Learned estimates of DFT results for materials that may not exist (not calculations).

When Hf1 Li2 Mo1 O6 (No. 7) is calculated with ML-r²SCAN shifted to the HSE06 gap, the ideal solar cell efficiency for a 0.5 μm thick absorber with direct absorption only is 0 %. We ran ML-r²SCAN+rVV10 shifted to the HSE06 gap on Cs1 F15 Ga2 Hf3 Se2 (No. 11) and found that its ideal solar cell efficiency for a 0.5 μm thick absorber with direct absorption only is 0 %.